Compound & Method & Remark & Elastic modulus (E) [GPa] \\
\hline
amorphous Hf78Lu22 oxide & ML-r2SCAN+rVV10 & a learned potential made the glass & 143 \\
a-Nb-Si-O (cation ratio Nb:Si = 53:47) & ML-r2SCAN+rVV10 & a learned potential made the glass & 59 \\
a-Mg-W-Ta-O (cation ratio Mg:W:Ta = 56:29:15) & ML-r2SCAN+rVV10 & a learned potential made the glass & 82 \\
amorphous germanium-arsenic-selenium (36 at.% Ge, 43 at.% As and 21 at.% Se) & ML-r2SCAN+rVV10 & a learned potential made the glass & 38.3 \\
amorphous Ni40Hf27B22Ge11 oxide & ML-r2SCAN+rVV10 & a learned potential made the glass & 101 \\
amorphous zirconium-gallium-arsenic-selenium (21 at.% Zr, 19 at.% Ga, 16 at.% As and 44 at.% Se) & ML-r2SCAN+rVV10 & a learned potential made the glass & 45.4 \\
a-Ti$_{15.6}$Sr$_{13.7}$Zr$_{9.8}$O$_{53.6}$N$_{7.3}$ & ML-r2SCAN+rVV10 & a learned potential made the glass & 91 \\
amorphous Se56Bi44 & ML-r2SCAN+rVV10 & a learned potential made the glass & 24.6 \\
a-Ge-Al-B-P-O (cation ratio Ge:Al:B:P = 42:37:11:10) & ML-r2SCAN+rVV10 & a learned potential made the glass & 69 \\
amorphous Te-doped Al$_{2}$O$_{3}$ (24 cation % Te) & ML-r2SCAN+rVV10 & a learned potential made the glass & 114 \\
amorphous hafnium-germanium-sulfur (46 at.% Hf, 39 at.% Ge and 15 at.% S) & ML-r2SCAN+rVV10 & a learned potential made the glass & 107 \\
amorphous Pb40In5Se55 & ML-r2SCAN+rVV10 & a learned potential made the glass & 24.4 \\